- Sb30Si58Sr12 glass: ML-r2SCAN (remark: a learned potential made the glass) low-frequency dielectric constant 18.8
- Na (110) bonded to MgTiO3 (0001): ML-r2SCAN+rVV10 (remark: this method failed a lab check) interfacial cleavage energy 1.05 J/m2
- Si0.7Ca0.3O1.7 glass: ML-r2SCAN with HSE06's shift (remark: a learned potential made the glass; this method failed a lab check) predicted Tauc-plot optical bandgap 6.62 eV
- amorphous Hf61As39 oxide: ML-r2SCAN+rVV10 (remark: a learned potential made the glass) mass per unit volume 7.13 g/cm^3
- fcc Pt (111)/tetragonal Sr2ZnN2 (110): ML-r2SCAN+rVV10 with HSE06 band edges (remark: this method failed a lab check) φBn 0.42 eV
- Ge7Mo16O64Sn [C2/m, No. 12]: ML-rev-vdW-DF2 enthalpy of formation -1.90 eV atom⁻¹
- Fr2Cs4BiTePd [P-1]: ML-r2SCAN and HSE06 ion-clamped dielectric constant 5.47
- C8H18Br2NiO6 [P2_1, No. 4]: ML-r2SCAN+rVV10 effective hole mass 10.2 mₑ
- amorphous W59P41 oxide: ML-r2SCAN (remark: a learned potential made the glass) low-frequency dielectric constant 8.7
- Ga2Ge9Nb10Pr6Si6 [I2_12_12_1, No. 24]: ML-r2SCAN (remark: 4f levels left out) predicted electronic band gap 0.00 eV
- amorphous SiO2/HfO2 with a mixed-oxide dipole layer (50% Mo, 50% Pr): ML-r2SCAN (remark: a learned potential made the glass; this method failed a lab check; the HfO2 is largely crystalline) threshold voltage shift -0.401 V
- CdMgPd8Se [R3m, No. 160]: ML-r2SCAN predicted electronic band gap 0.00 eV